# Properties predicted by machine learning for known or invented materials (not simulated directly)

Calculations on Ti2MnPdPt2Fe2 [P-4m2, #115] with ML-r2SCAN meta-GGA yield a predicted VBM–CBM gap of 0.00 eV.
With ML-r²SCAN with HSE06 band edges, we obtain for YS on diamond(110) (remark: this method failed a lab check) an n-type Schottky barrier height of 4.17 eV.
With an ML model of a dielectric-dependent hybrid+SOC, we obtain for β-Al0.75In0.25GaO3/β-Al0.5In0.25Ga1.25O3 on β-Al0.5Ga1.5O3(001) (remark: this method failed a lab check) a conduction band lineup (second layer measured from the first layer) of -0.25 eV.
With ML-r²SCAN+rVV10, we obtain for ordered Sr0.5Ca0.5TiO3 [Cc, #9] a bulk modulus of 159 GPa.
Calculations on Be2ZnAlSi2As5Se [P1] with ML-HSEsol (remark: without LO-TO splitting) yield a highest optical phonon frequency at Γ of 536 cm-1.
Calculations on a neutral vacant tellurium site in Ga2SiTe [I-42d, #122] (Te-rich) with ML-r²SCAN+rVV10 yield a defect formation enthalpy ΔHf of 3.45 eV.
With ML-r2SCAN meta-GGA, we obtain for Ba2LaSbO6 [C2/m] a shear modulus μ of 43.6 GPa.
Calculations on β-Al0.25In0.25Ga1.5O3/β-Al1.25Ga0.75O3 on β-Al0.5Ga1.5O3(001) with an ML model of a dielectric-dependent hybrid+SOC (remark: this method failed a lab check) yield a valence band lineup (first layer measured from the second layer) of 0.25 eV.
With ML-r2SCAN meta-GGA, we obtain for MoGe2N4 [R3m] a high-frequency dielectric constant ε∞ (r2SCAN) of 8.4.
Calculations on the NiAl(110)/single-layer WSe2 junction with ML-r²SCAN+rVV10 yield a work of adhesion W_adh for rigid separation of 0.57 J/m².
With ML-r²SCAN and r²SCAN+rVV10, we obtain for KLaZnP2 [Cmc2_1, #36] an ε(0) of 16.4.
With ML-HSE06 hybrid DFT, we obtain for selenium-site nickel in ordered CuAlSe1.5S0.5 [C2, #5] (remark: further charges may be stable) a (−1/0) defect level above the top of the valence band of 1.30 eV.